Machine-learning estimates:

Q: What does ML-r2SCAN with HSE06 band edges give for a manganese-site vacancy (V_Mn) in manganese niobium sulfide (Mn3NbS4) (space group P-43m) (remark: further charges may be stable)?
A: The (0/-1) level relative to the valence band maximum is 0.66 eV.

Task: estimate the ML-HSE06 result for Nb on Li's site in Li3NbSe2S2 (space group Cmm2) (remark: further charges may be stable).
Answer: (0/-1) level relative to the valence band maximum 2.98 eV

Task: estimate the ML-r2SCAN+rVV10 with HSE06 band edges result for carbon at the bismuth position (C_Bi) in LaMg3Bi3 intermetallic (space group R-3) (remark: further charges may be stable).
Answer: (0/-1) level relative to the valence band maximum 0.00 eV

Task: estimate the ML-DD-RSH-CAM result for nitrogen at the selenium position (N_Se) in HgCu2SiSe2S2 (space group Fmm2) (remark: further charges may be stable).
Answer: (0/-1) level relative to the valence band maximum 0.88 eV